Task: estimate the ML-r2SCAN result for Ti7TePS9 (space group P4_2).
Answer: E_f -1.4 eV/atom

Task: estimate the ML-r2SCAN result for a-SiO2/(Au,Sn)O_x/a-HfO2 (interlayer with Au:Sn = 50:50 and 3.6×10¹⁴ cations cm⁻²) (remark: a learned potential made the glass; this method failed a lab check; the HfO2 is largely crystalline).
Answer: ΔV_th -0.35 V

Task: estimate the ML-HSE06+SOC result for InAs/In0.1875Al0.0625Ga0.75As on In0.1875Al0.8125P(110) (remark: this method failed a lab check).
Answer: VBO (InAs − In0.1875Al0.0625Ga0.75As) 0.4 eV

Q: What does ML-r²SCAN+U give for Lu2Cu6ScIn3O12 (space group R-3)?
A: The K_0 is 137 GPa.